Surrogate-model predictions

estimated r²SCAN+rVV10 gives delafossite PtCoO2(01-12) on a TaN(10-10) (P-6m2) substrate a work of separation of 2.4 J/m². estimated r²SCAN+rVV10 gives tetragonal NbAs(101) on a half-Heusler LiAlGe(110) substrate (remark: this method failed a lab check: work of separation) a work of separation of 1.87 J/m².